## B8 Ba4 Br3 Ga2 Na1 O18 (P42nm, tetragonal), Ba_i migration, ion charge: 2, path: the easiest
ML-HSE06 on a learned potential's paths results
migration barrier: 1.41 eV

## PbZrO3 (Pm-3m), O migration by the vacancy mechanism, charge: -2, path: the easiest
ML-r2SCAN on a learned potential's paths results
migration barrier: 0.55 eV

## Ge4 O9 Sr1 (P321, trigonal), Sr_i migration, ion charge: 2, path: the easiest
ML-r2SCAN on a learned potential's paths results
migration barrier: 0.99 eV

## Ca5(PO4)3F (P63/m), F migration by the interstitial mechanism, charge: -1, path: the easiest
ML-r2SCAN on a learned potential's paths results
migration barrier: 0.05 eV

## Pd2Ge (Pnnm), Pd migration by the vacancy mechanism, path: the easiest
ML-r2SCAN on a learned potential's paths results
migration barrier: 0.93 eV

## As1 Ta1 (I41md, tetragonal), As_i migration, path: the easiest
ML-r2SCAN on a learned potential's paths results
migration barrier: 0.91 eV

## Ca6Mn16N (Im-3m), Mn migration by the interstitial mechanism, path: the easiest
ML-r2SCAN on a learned potential's paths results
migration barrier: 0.66 eV

## Ba2Ag2NiO2Se2 (I4/mmm), Ag migration by the interstitial mechanism, charge: 1, path: the easiest
ML-r2SCAN on a learned potential's paths results
migration barrier: 0.01 eV

## As2 Ba1 Mo1 O8 (P-1, triclinic), Ba vacancy migration, ion charge: 2, path: the easiest
ML-HSE06 on a learned potential's paths results
migration barrier: 1.61 eV

## C14 CaMg2, Mg vacancy migration, path: the easiest
ML-r2SCAN on a learned potential's paths results
migration barrier: 0.51 eV

## Cu1 Pt6 Rh22 V3 (C2/m, monoclinic), Rh vacancy migration, path: the easiest
ML-r2SCAN on a learned potential's paths results
migration barrier: 1.75 eV

## O3 Sc1 Y1 (Pnma, orthorhombic), Y vacancy migration, ion charge: 3, path: the easiest
ML-HSE06 on a learned potential's paths results
migration barrier: 3.28 eV

## Hf3 O12 Y4 (P-1, triclinic), O vacancy migration, ion charge: -2, path: the easiest
ML-r2SCAN on a learned potential's paths results
migration barrier: 0.83 eV

## Sb4 Se3 (Pnnm, orthorhombic), Se_i migration, path: the easiest
ML-r2SCAN+rVV10 on a learned potential's paths results
migration barrier: 0.52 eV

## Ba2MgGe2O7 (P-421m), Ba migration by the vacancy mechanism, charge: 2, path: the easiest
ML-HSE06 on a learned potential's paths results
migration barrier: 1.12 eV

## Ag2 S3 Se1 Y2 (C2, monoclinic), Ag vacancy migration, ion charge: 1, path: the easiest
ML-r2SCAN on a learned potential's paths results
migration barrier: 0.35 eV

## La3YGa4O12 (R3c), Ga migration by the vacancy mechanism, charge: 1, path: the easiest
ML-HSE06 on a learned potential's paths results
migration barrier: 1.98 eV

## B3 S6 Sb1 (R3, rhombohedral), S vacancy migration, path: the easiest
ML-r2SCAN on a learned potential's paths results
migration barrier: 1.19 eV

## Fe1 Nd2 O6 Pt1 (P21/c, monoclinic), Nd vacancy migration, ion charge: 3, path: the easiest
ML-r2SCAN+U on a learned potential's paths results
migration barrier: 2.72 eV

## Co1 Ir8 Rh2 Zn6 (P-1, triclinic), Ir vacancy migration, path: the easiest
ML-r2SCAN on a learned potential's paths results
migration barrier: 2.54 eV

## F1 Rb1 Se2 Th1 (P21/m, monoclinic), F_i migration, ion charge: -1, path: the easiest
ML-HSE06 on a learned potential's paths results
migration barrier: 0.49 eV

## O2 Tc1 (P42/mnm, tetragonal), O vacancy migration, path: the easiest
ML-r2SCAN on a learned potential's paths results
migration barrier: 1.71 eV

## Na4 O12 Ta1 V3 (R3, rhombohedral), Na vacancy migration, ion charge: 1, path: the easiest
ML-HSE06 on a learned potential's paths results
migration barrier: 0.76 eV

## Hg2 S3 Zn1 (P21212, orthorhombic), Hg vacancy migration, ion charge: 2, path: the easiest
ML-r2SCAN+rVV10 on a learned potential's paths results
migration barrier: 0.74 eV

## La6 Mo1 Rh48 Sr6 (Pmm2, orthorhombic), Rh vacancy migration, path: the easiest
ML-r2SCAN on a learned potential's paths results
migration barrier: 1.59 eV

## Gd1 Ge1 O3 (Pnma, orthorhombic), O_i migration, ion charge: -2, path: the easiest
ML-r2SCAN+U on a learned potential's paths results
migration barrier: 0.52 eV

## Nb2 O6 Pb1 (Pbcn, orthorhombic), Pb vacancy migration, ion charge: 3, path: the easiest
ML-r2SCAN on a learned potential's paths results
migration barrier: 1.64 eV

## Cd28Bi2Se24S7 (P1), Cd migration by the interstitial mechanism, charge: 2, path: the easiest
ML-r2SCAN on a learned potential's paths results
migration barrier: 0.60 eV

## B2 Li1 Sr1 (I4/mmm, tetragonal), Sr vacancy migration, path: the easiest
ML-r2SCAN on a learned potential's paths results
migration barrier: 0.81 eV

## CdMg4Se5 (I-4m2), Mg migration by the vacancy mechanism, charge: 2, path: the easiest
ML-HSE06 on a learned potential's paths results
migration barrier: 0.87 eV

## C6O3N6 (P21), O migration by the vacancy mechanism, charge: -2, path: the easiest
ML-r2SCAN on a learned potential's paths results
migration barrier: 0.99 eV

## fcc Rb, Rb vacancy migration, path: the easiest
ML-HSE06 on a learned potential's paths results
migration barrier: 0.28 eV